Compound  Method  Estimated energy gap of In₀.₁₈₇₅Ga₀.₈₁₂₅As [eV]
junction between InₓGa₁₋ₓAs (x = 0.1875) and AlP on a (001) GaP substrate  ML-HSE06 with spin–orbit coupling  1.07